Estimates, from a fitted model

Columns: ML-estimated polycrystalline shear modulus [GPa]; ML-estimated highest Raman-active frequency [cm^-1]
K$_6$S$_2$Se$_5$ is 8.5 363
BaC$_2$NiO$_6$ [R$\bar{3}$] is 34.8 1472
Fe$_{2.925}$Ca$_{0.0786}$Eu$_{0.0024}$Mg$_{0.069}$Al$_{1.9}$Si$_3$O$_{12}$ is 94 1013
H$_6$Te is 3.92 2624
AuF$_8$Ru is 10.8 725
Rh0.9Si0.1 is 115 292
Co$_3$CrO$_7$P is 50 1039
TaTi$_2$ is 27.4 274
F$_6$PdSr [P4$_2$/mmc] is 21.1 607
Al$_6$P is 40.0 414
As$_2$O$_5$Tl$_4$ [Pnna] is 10.1 665
Be$_3$Gd$_4$S$_9$ is 37.8 544
F$_{13}$RbSn$_3$ is 20.6 678
Pb$_3$Y$_4$ is 32.2 177
MnS$_{0.05}$O$_{0.95}$ is 57 388
Ba$_6$In$_6$O$_{19}$Tl$_3$V is 34.1 717
Rb$_{0.199}$Ag$_{1.791}$Te is 12.1 173
Cd$_2$O$_4$Ti is 45.6 711
C$_4$N$_{12}$P$_3$Rb$_5$ is 15.8 2130
Na$_2$O$_3$Pb is 41.2 489
BaHgF4 is 17.5 379
AlFeCu2 is 54 307
Ca$_{0.59}$La$_{0.41}$FeAs$_2$ is 44.1 278
Sn$_{0.03}$Ti$_{0.97}$B$_{1.97}$ [P6/mmm] is 252 884
LaO is 66 304
Ge$_2$V is 107 288
Ni$_4$Y$_3$ is 29.0 224
MnMo$_5$Si$_2$ is 131 379
Ir$_4$La$_3$Sb$_2$ is 38.9 205
CaMgO$_6$Sn$_2$ is 82 697
Ni$_{2.64}$P$_{0.4}$Al$_{0.88}$Ta$_{0.08}$ is 71 434
Ga$_6$Mn$_3$NbPtSm$_3$ is 51 273